Approximate values from a learned model for possibly hypothetical materials (not simulated directly):

Task: estimate the ML-r²SCAN result for SrSb2(SO3)4 in P2/m, monoclinic.
Answer: mean longitudinal optical phonon energy 39.9 meV

Task: estimate the ML-r²SCAN result for hexagonal Pr(OH)3.
Answer: mean longitudinal optical phonon energy 59.1 meV

Q: What does ML-r²SCAN give for Mg2ScNbO6 in R3?
A: The mean longitudinal optical phonon energy is 86.0 meV.

Task: estimate the ML-r²SCAN result for Y2Lu2CrAgS8 in Cmc2_1, orthorhombic.
Answer: mean longitudinal optical phonon energy 32.7 meV

Task: estimate the ML-r²SCAN result for RhGeSbO6 in P-31c, trigonal.
Answer: mean longitudinal optical phonon energy 70.4 meV

Task: estimate the ML-r²SCAN result for Ga2Co2Sb2O9 in Pbam.
Answer: mean longitudinal optical phonon energy 57.2 meV

Q: What does ML-r²SCAN+rVV10 and r²SCAN give for Ac3La4RhS12 in P1, triclinic?
A: The mean longitudinal optical phonon energy is 29.4 meV.

Q: What does ML-r²SCAN+rVV10 and r²SCAN give for Mg2ZnAs2 in C2/m, monoclinic?
A: The mean longitudinal optical phonon energy is 26.0 meV.

Task: estimate the ML-r²SCAN result for Mg3CaTa2O9 in P1, triclinic.
Answer: mean longitudinal optical phonon energy 75.3 meV

Q: What does ML-r²SCAN give for TaPO4 in P-1?
A: The mean longitudinal optical phonon energy is 78.4 meV.

Task: estimate the ML-r²SCAN result for Cs2W2O7 in P2_1/c, monoclinic.
Answer: mean longitudinal optical phonon energy 50.8 meV

Q: What does ML-r²SCAN give for CaW2O7 in P2_1, monoclinic?
A: The mean longitudinal optical phonon energy is 60.2 meV.